Estimated by a model fitted to DFT

Task: estimate the ML-predicted HSE06 result for Ti migration by the interstitial mechanism in BeO in P63mc (wurtzite, charge +2).
Answer: migration barrier 1.24 eV

Task: estimate the estimated r2SCAN result for diffusion of Ti-site Ca via Ti vacancies in rutile TiO₂ (-6 charge state).
Answer: migration barrier 1.88 eV

Q: What does surrogate r2SCAN give for migration of the Pt interstitial in zinc-blende CdTe (+1 charge state)?
A: The migration barrier is 0.42 eV.

Q: What does ML-predicted HSE06 give for Cl migration by the vacancy mechanism in Y2O3 in Ia-3 (bixbyite, on O's site, paired with a vacancy of O, charge +3)?
A: The migration barrier is 1.67 eV.

Q: What does estimated r2SCAN give for Ta migration by the vacancy mechanism in GaAs in F-43m (zinc-blende, on Ga's site, paired with a vacancy of Ga, charge -2)?
A: The migration barrier is 1.99 eV.

Task: estimate the surrogate r2SCAN result for migration of the Cr interstitial in tetragonal ZrO₂ (+3 charge state).
Answer: migration barrier 2.47 eV

Task: estimate the ML-r2SCAN result for migration of the Pt interstitial in rutile SnO₂ (neutral).
Answer: migration barrier 0.79 eV

Q: What does estimated r2SCAN give for migration of the Ti interstitial in 3C-SiC (+1 charge state)?
A: The migration barrier is 2.53 eV.

Task: estimate the ML-estimated HSE06 result for diffusion of Si-site As via Si vacancies in diamond-cubic Si (-2 charge state).
Answer: migration barrier 1.23 eV

Task: estimate the ML-predicted r2SCAN result for diffusion of O-site C via O vacancies in rock-salt MgO (+2 charge state).
Answer: migration barrier 2.64 eV

Task: estimate the ML-estimated r2SCAN result for migration of the Cr interstitial in fluorite-type CaF₂ (+3 charge state).
Answer: migration barrier 2.46 eV

Task: estimate the estimated r2SCAN result for migration of the Ru interstitial in wurtzite ZnO (+2 charge state).
Answer: migration barrier 1.43 eV

Task: estimate the ML-predicted r2SCAN result for migration of the Se interstitial in bixbyite In₂O₃ (-2 charge state).
Answer: migration barrier 1.86 eV

Task: estimate the surrogate r2SCAN result for diffusion of N-site Cu via N vacancies in WC-type TaN.
Answer: migration barrier 4.69 eV

Task: estimate the ML-estimated r2SCAN result for migration of the Cu interstitial in ordered ferroelectric Hf₀.₅Zr₀.₅O₂ (+1 charge state).
Answer: migration barrier 1.22 eV

Task: estimate the ML-predicted r2SCAN result for diffusion of Zn-site Ti via Zn vacancies in zinc-blende ZnSe (neutral).
Answer: migration barrier 1.52 eV

Q: What does ML-predicted r2SCAN give for migration of the vanadium interstitial in α-quartz SiO₂ (+3 charge state)?
A: The migration barrier is 0.59 eV.

Task: estimate the estimated r2SCAN result for diffusion of Zr-site B via Zr vacancies in rock-salt ZrN.
Answer: migration barrier 3.11 eV

Q: What does surrogate r2SCAN give for migration of the Mo interstitial in zinc-blende ZnTe (+2 charge state)?
A: The migration barrier is 1.04 eV.

Q: What does estimated r2SCAN give for diffusion of Hf-site Be via Hf vacancies in polar orthorhombic HfO₂ (-6 charge state)?
A: The migration barrier is 1.87 eV.

Task: estimate the surrogate r2SCAN result for migration of the Ge interstitial in zircon-type HfSiO₄ (+2 charge state).
Answer: migration barrier 0.78 eV

Q: What does ML-predicted r2SCAN give for migration of the As interstitial in cuprite Cu₂O (+5 charge state)?
A: The migration barrier is 1.24 eV.

Task: estimate the ML-estimated r2SCAN result for migration of the C interstitial in zinc-blende GaP (-1 charge state).
Answer: migration barrier 0.95 eV

Q: What does surrogate HSE06 give for N migration by the vacancy mechanism in Ga2O3 in C2/m (β-phase, on O's site, paired with a vacancy of O, charge +3)?
A: The migration barrier is 1.88 eV.

Q: What does ML-predicted r2SCAN give for migration of the Ga interstitial in garnet Al₅Y₃O₁₂ (+3 charge state)?
A: The migration barrier is 0.93 eV.

Task: estimate the estimated HSE06 result for migration of the Re interstitial in wurtzite AlN (+1 charge state).
Answer: migration barrier 2.36 eV

Q: What does ML-r2SCAN give for migration of the Zr interstitial in zinc-blende GaSb (+2 charge state)?
A: The migration barrier is 1.54 eV.

Task: estimate the estimated r2SCAN result for migration of the vanadium interstitial in tetragonal SnO (neutral).
Answer: migration barrier 0.92 eV

Task: estimate the ML-HSE06 result for migration of the P interstitial in rhombohedral YOF (+1 charge state).
Answer: migration barrier 1.21 eV

Task: estimate the estimated r2SCAN result for migration of the vanadium interstitial in β-Si₃N₄ (+1 charge state).
Answer: migration barrier 0.62 eV

Task: estimate the ML-estimated r2SCAN result for migration of the Si interstitial in hexagonal La₂O₃ (-2 charge state).
Answer: migration barrier 1.25 eV

Task: estimate the ML-predicted r2SCAN result for Hf migration by the interstitial mechanism in LaAlO3 in R-3c (rhombohedral, charge +2).
Answer: migration barrier 1.63 eV